| formula | space group | method | 450 nm reflectance [%] |
|---|---|---|---|
| Mg2Pd4Al3 | P-3m1 | ML-DFT (r2SCAN) | 38.7 |
| Ge1 Ni8 Si12 Zn3 | Imm2, no. 44 | ML-DFT (r2SCAN) | 47.6 |
| Au2 Ga1 Ru1 | P4/mmm, no. 123 | ML-DFT (r2SCAN) | 50.6 |
| C2 Hf3 Te2 | R$\bar{3}$m, no. 166 | ML-DFT (r2SCAN) | 35.1 |
| Ca2 In1 Sn1 | P2$_1$/m, no. 11 | ML-DFT (r2SCAN) | 47.3 |
| Ag2 Co3 Ni1 Y4 | Cmmm, no. 65 | ML-DFT (r2SCAN) | 51.3 |
| Nb4Co4Ir5 | I4/m | ML-DFT (r2SCAN) | 59.3 |
| Ta2NTe2 | R-3m | ML-r²SCAN+rVV10 | 43.8 |
| Co1 P1 Te2 | R$\bar{3}$m, no. 166 | ML-DFT (r2SCAN) | 55.6 |
| Ga1 Pt2 Sb1 | P$\bar{6}$m2, no. 187 | ML-r²SCAN+rVV10 | 51.2 |
| K2 Pd2 Pt4 S3 Se1 | C2/m, no. 12 | ML-DFT (r2SCAN) | 38.2 |
| Ir1 Nb3 Rh2 | Cmmm, no. 65 | ML-DFT (r2SCAN) | 61.6 |
| ScPdPtIn | F-43m | ML-DFT (r2SCAN) | 31.9 |
| DyFe4Bi2 | P42/mnm | ML-DFT (r2SCAN) | 47.9 |
| Bi7 P3 | R3m, no. 160 | ML-r²SCAN+rVV10 | 71.6 |
| Mo4 Sb12 Y1 | Im$\bar{3}$, no. 204 | ML-DFT (r2SCAN) | 53.7 |
| MnMgCuAl | F-43m | ML-DFT (r2SCAN) | 51.8 |
| Ca1 Ir2 Si2 | P4/nmm, no. 129 | ML-DFT (r2SCAN) | 49.4 |
| Al9 Co14 Mn1 Rh3 | P6$_3$mc, no. 186 | ML-DFT (r2SCAN) | 51.2 |
| Mo6FeAl2 | P63/m | ML-DFT (r2SCAN) | 58.0 |
| La2 P3 Pd7 Sc1 | I$\bar{4}$m2, no. 119 | ML-DFT (r2SCAN) | 46.4 |
| Hf1 In1 Sn1 Zr1 | P$\bar{3}$m1, no. 164 | ML-DFT (r2SCAN) | 48.7 |
| La1 Nb1 Sn2 | Pmmm, no. 47 | ML-DFT (r2SCAN) | 47.8 |
| Ag2CuInSe4 | I-42m | ML-DFT (r2SCAN) | 18.7 |
| As3 Ge1 Mg1 Rh6 | P$\bar{6}$m2, no. 187 | ML-DFT (r2SCAN) | 48.4 |
| Ca2 Ni4 Te2 Y1 Zr1 | Imma, no. 74 | ML-DFT (r2SCAN) | 42.1 |
| Co2AlSi3 | C2221 | ML-DFT (r2SCAN) | 40.7 |
| Eu5 Mn1 O8 Pt1 Y5 | P1, no. 1 | ML-r²SCAN+rVV10 | 22.7 |
| Cr1 Pd1 Pt2 | P4/mmm, no. 123 | ML-DFT (r2SCAN) | 61.6 |
| Al2 Au4 Ga1 Sr1 | R$\bar{3}$m, no. 166 | ML-DFT (r2SCAN) | 66.0 |
| Ba2AgAl | R3m | ML-r²SCAN+rVV10 | 47.6 |
| Ga1 Pt1 Sc4 Se2 | Fm$\bar{3}$m, no. 225 | ML-DFT (r2SCAN) | 34.8 |